# Neural-network predictions (not calculations)

ML-r2SCAN+rVV10 gives amorphous Mo62Al38 oxide (remark: a learned potential made the glass) a density of 4.24 g/cm³.
ML-r2SCAN+rVV10 gives amorphous Ga₁₂Se₈₈ (at.%) (remark: a learned potential made the glass) a density of 4.34 g/cm³.
ML-r2SCAN+rVV10 predicts that amorphous Si₀.₈₁Zr₀.₁₉O₀.₂₆N₁.₁₆ (remark: a learned potential made the glass) has a density of 3.52 g/cm³.
ML-r2SCAN+rVV10 gives amorphous B90Hf10 oxide (remark: a learned potential made the glass) a density of 2.69 g/cm³.
ML-r2SCAN+rVV10 gives amorphous In63Sc22Sn15 oxide (remark: a learned potential made the glass) a density of 6.25 g/cm³.
ML-r2SCAN+rVV10 gives amorphous (ZrO₂)₀.₈₃₇(P₂O₅)₀.₁₆₃ (remark: a learned potential made the glass) a density of 4.53 g/cm³.
ML-r2SCAN gives amorphous Pd₆₃Zr₃₇ (at.%) (remark: a learned potential made the glass) a density of 8.77 g/cm³.
ML-r2SCAN predicts that amorphous Ni₂₅Al₂₂W₂₀P₃₃ (at.%) (remark: a learned potential made the glass) has a density of 7.96 g/cm³.
ML-r2SCAN+rVV10 predicts that amorphous Si83B17 oxynitride with 45% N (remark: a learned potential made the glass) has a density of 2.53 g/cm³.
ML-r2SCAN+rVV10 gives amorphous As6Te71Se23 (remark: a learned potential made the glass) a density of 5.43 g/cm³.
ML-r2SCAN+rVV10 predicts that amorphous (In₂O₃)₀.₄₂₉(SnO₂)₀.₃₄₃(WO₃)₀.₂₂₉ (remark: a learned potential made the glass) has a density of 6.87 g/cm³.
ML-r2SCAN+rVV10 predicts that amorphous Nb₂O₅–Y₂O₃ (79 mol% Nb₂O₅, 21 mol% Y₂O₃) (remark: a learned potential made the glass) has a density of 4.60 g/cm³.
ML-r2SCAN+rVV10 predicts that amorphous Sn65P19Ga16 oxide (remark: a learned potential made the glass) has a density of 5.52 g/cm³.
ML-r2SCAN+rVV10 gives amorphous Si11In11Ge6Se72 (remark: a learned potential made the glass) a density of 4.26 g/cm³.
ML-r2SCAN+rVV10 predicts that amorphous Ga₃₅Ge₉Te₅₆ (at.%) (remark: a learned potential made the glass) has a density of 5.35 g/cm³.
ML-r2SCAN+rVV10 gives amorphous Hf74Si17Mg9 oxide (remark: a learned potential made the glass) a density of 7.87 g/cm³.
ML-r2SCAN predicts that amorphous Zr₆₉Hf₉P₂₂ (at.%) (remark: a learned potential made the glass) has a density of 6.91 g/cm³.
ML-r2SCAN+rVV10 predicts that amorphous Nb45Ta32La14Co9 oxide (remark: a learned potential made the glass) has a density of 5.82 g/cm³.
ML-r2SCAN+rVV10 gives amorphous Ge₃₃As₂₄Se₄₃ (at.%) (remark: a learned potential made the glass) a density of 4.58 g/cm³.
ML-r2SCAN+rVV10 gives amorphous (La₂O₃)₀.₆₈(Nb₂O₅)₀.₃₂ (remark: a learned potential made the glass) a density of 5.83 g/cm³.
ML-r2SCAN+rVV10 predicts that amorphous La38Mg31Al31 oxide (remark: a learned potential made the glass) has a density of 4.64 g/cm³.
ML-r2SCAN predicts that amorphous Co₉₁Mo₉ (at.%) (remark: a learned potential made the glass) has a density of 9.11 g/cm³.
ML-r2SCAN gives amorphous W₈₄Ga₈Cu₈ (at.%) (remark: a learned potential made the glass) a density of 16.65 g/cm³.
ML-r2SCAN+rVV10 predicts that amorphous Al₀.₉₁Zr₀.₀₉O₀.₅N₀.₆₉ (remark: a learned potential made the glass) has a density of 3.39 g/cm³.